Output of a DFT surrogate (not simulated directly):

At the ML model of a learned potential level, a-Ge31As19Se50 shows a density of 4.39 g/cm³.

At the ML-r2SCAN meta-GGA level, ScMgPdZn (F-43m, No. 216) shows a shear modulus of 37.4 GPa.

According to ML-r²SCAN+rVV10, the (010) facet of Zn2SbP (Pca21, No. 29) has a surface energy of 0.65 J/m2.

According to ML-r²SCAN+rVV10, amorphous 34.2Lu2O3-55SiO2-10.7MgO (mol%) (remark: a learned potential made the glass) has a density of 6.10 g/cm³.

At the ML-RPBE level, the (010) facet of Bi4Te3Se3 (Pmc21, No. 26) shows an adsorption energy of H by RPBE of 0.65 eV.

At the ML-r²SCAN with HSE06 band edges level, a VIr3/Si(111) stack, with segregated Hf (remark: this method failed a lab check) shows an electron barrier of 0.64 eV.

According to ML-r2SCAN meta-GGA, the (100) facet of Mo2CrSb2 (P4/mbm, No. 127) has a work function of 4.43 eV.

At the ML-r2SCAN meta-GGA level, Nd2Ni2Ta (P4/nmm, No. 129) shows a shear modulus of 28.0 GPa.

At the ML-r2SCAN meta-GGA level, the (21-30) surface of CaNbGe3 (P63/mmc) shows a work function of 4.07 eV.

At the ML-r²SCAN+rVV10 with HSE06 band edges level, monolayer PbI2 on a NbC(100) electrode (remark: this method failed a lab check) shows an electron barrier of -0.47 eV.

According to ML-r²SCAN+rVV10, the (112) facet of SrBeSe2 (P-4m2, No. 115) has an ionization energy of 4.90 eV.

At the ML-HSE06 hybrid DFT level, the Ga_i defect in Li3GaO3 (R-3, No. 148) (remark: further charges may be stable) shows a transition level above valence band (+1/0) of 5.32 eV.

At the ML-r2SCAN meta-GGA level, the (001) facet of Sc2Zr (C2/m, No. 12) shows a work function of 3.60 eV.

According to ML-r2SCAN meta-GGA, the Cr–Co exchange defect in CrCo2 (P6222, No. 180) (charge: 0) has an energy to exchange two nearby atoms of 0.20 eV.

At the ML-r²SCAN+rVV10 level, the (1-10) facet of C9H10Br3NO (P-1, No. 2) shows an ionization energy of 5.61 eV.

According to ML-HSE06 hybrid DFT, NaCd2(SeO3)2(OH) (Pnma, No. 62) has an estimated band gap of 5.10 eV.